Estimated by a model fitted to DFT

alpha-Al2O3 [R-3c], Si on Al's site next to Si on Al's site
functional: ML-predicted DFT-HSE06
remark: shallow levels aren't counted
transition level above valence band (0/-2): 6.9 eV

ordered Hf0.5Zr0.5O2 [Pc, no. 7], Fe_{Hf}–Ga_{Hf} complex, an ordered alloy
functional: ML-DFT-HSE06
remark: shallow levels aren't counted
transition level above valence band (+2/+1): 0.4 eV